Surrogate-model predictions

We ran estimated r²SCAN+rVV10 on LiPb(10$\bar{1}$1) (R$\bar{3}$m) grown on TbHg(110) (Pm$\bar{3}$m) and found that its work of separation is 1.5 J/m².
We ran estimated r²SCAN+rVV10 on Ta(100) (Im$\bar{3}$m) grown on Cu$_2$CdGeS$_4$(110) (Pmn2$_1$) (remark: this method failed a lab check: work of separation) and found that its work of separation is 3.3 J/m².
When P-6m2 MoP(10-11) on P63/mmc Ru(10-11) is calculated with estimated r²SCAN+rVV10, the work of separation is 4.8 J/m².
When NaHF$_2$(01$\bar{1}$2) (R$\bar{3}$m) grown on PbBr$_2$(001) (Pnma) is calculated with estimated r²SCAN+rVV10, the work of separation is 0.3 J/m².
We ran estimated r²SCAN+rVV10 on Fm-3m Au(110) on Pm-3m PrB6(111) and found that its work of separation is 1.8 J/m².
When the YB$_2$(10$\bar{1}$1)/Pd(001) interface is calculated with estimated r²SCAN+rVV10 (remark: this method has passed no lab check, and failed one on pairs that react), the work of separation is 3.8 J/m².
When Ti$_3$Al(0001) (P6$_3$/mmc) grown on NiSb(10$\bar{1}$0) (P6$_3$/mmc) is calculated with estimated r²SCAN+rVV10, the work of separation is 2.5 J/m².
When Ni$_3$P(110) (I$\bar{4}$) grown on Ge$_2$Sb$_2$Te$_5$(0001) (P$\bar{3}$m1) is calculated with estimated r²SCAN+rVV10 (remark: this method failed a lab check: work of separation), the work of separation is 1 J/m².